Estimated by a model fitted to DFT

estimated r2SCAN+rVV10 gives tetragonal ZrO2 (100) on top of CaCl2 (110) a work of separation of 0.7 J/m².
estimated r2SCAN+rVV10 gives P6/mmm YB2(10-10) on Pnnm RuAs2(010) (remark: this method failed a lab check: work of separation) a work of separation of 2.82 J/m².
estimated r2SCAN+rVV10 gives Pm-3m ZrRh3(100) on I4/mmm Sr3Ti2O7(001) (remark: this method failed a lab check: work of separation) a work of separation of 2.25 J/m².
estimated r2SCAN+rVV10 predicts that Im-3m Li(100) on I-42m Zr3GeO8(001) (remark: this method failed a lab check: work of separation) has a work of separation of 2.67 J/m².
estimated r2SCAN+rVV10 predicts that Pm-3m HoHg(110) on Pm-3m YPt3(110) has a work of separation of 3.87 J/m².
estimated r2SCAN+rVV10 gives PtSi (100) on top of tetragonal ZrO2 (001) (remark: this method failed a lab check: work of separation) a work of separation of 1.31 J/m².
estimated r2SCAN+rVV10 predicts that TbMg (100) on top of La3TaO7 (001) (remark: this method failed a lab check: work of separation) has a work of separation of 2.08 J/m².
estimated r2SCAN+rVV10 predicts that P4/mmm NbRu(101) on P6/mmm MgB2(0001) has a work of separation of 5.52 J/m².
estimated r2SCAN+rVV10 predicts that NbAu2 (10-10) on top of Pb2O3 (10-2) (remark: this method failed a lab check: work of separation) has a work of separation of 3.72 J/m².
estimated r2SCAN+rVV10 gives tetragonal MoO2 (101) on top of ScPd3 (111) a work of separation of 2.65 J/m².
estimated r2SCAN+rVV10 predicts that Cmce Ga(111) on Fd-3m ScNi2(110) has a work of separation of 3.58 J/m².
estimated r2SCAN+rVV10 gives Ti (0001) on a Nb2C (01−12) substrate (remark: this method has passed no lab check, and failed one on pairs that react) a work of separation of 4.07 J/m².
estimated r2SCAN+rVV10 predicts that PdS (101) on top of ZrSiO4 (100) has a work of separation of 0.46 J/m².
estimated r2SCAN+rVV10 gives Cu3Au (100) on top of VN (100) a work of separation of 1.97 J/m².
estimated r2SCAN+rVV10 predicts that Ge (111) on top of GaAs (111)A has a work of separation of 1.51 J/m².
estimated r2SCAN+rVV10 gives Cmcm TiSi2(001) on R-3m KErTe2(10-11) (remark: this method failed a lab check: work of separation) a work of separation of 0.61 J/m².
estimated r2SCAN+rVV10 gives tetragonal ZrO2 (101) on top of c-BN (110) a work of separation of 1.44 J/m².
estimated r2SCAN+rVV10 gives LaTe (100) on top of LuVO4 (110) (remark: this method failed a lab check: work of separation) a work of separation of 1.12 J/m².
estimated r2SCAN+rVV10 predicts that Nb3B2 (100) on top of CrB (010) has a work of separation of 5.39 J/m².
estimated r2SCAN+rVV10 predicts that Sr2Ta2O7 (010) on top of hexagonal Si3N4 (10-10) has a work of separation of 1.77 J/m².
estimated r2SCAN+rVV10 predicts that Tl (0001) on top of CdCl2 (0001) (remark: this method failed a lab check: work of separation) has a work of separation of 0.31 J/m².
estimated r2SCAN+rVV10 gives Ti2AlC (0001) on top of Hf2Si (101) a work of separation of 3.81 J/m².
estimated r2SCAN+rVV10 predicts that RuAl (110) on top of Nb4N5 (100) has a work of separation of 2.95 J/m².
estimated r2SCAN+rVV10 gives Pm-3m CsAu(110) on I4/mcm SrS2(112) a work of separation of 0.77 J/m².